* Ba2TiS4 [Pnma], Ce on Ti's site, in the growth that favours it most: ML-r²SCAN+rVV10 with HSE06 band edges (remark: further charges may be stable) E_form (EF at midgap) 1.21 eV
* ordered Mg0.75Hg0.25Se [P-43m, no. 215], substitutional Cr on the Mg site (Cr_Mg), at the defect's most favorable μ limit: ML-r²SCAN+rVV10 with HSE06 band edges (remark: further charges may be stable) E_form (EF at midgap) 1.22 eV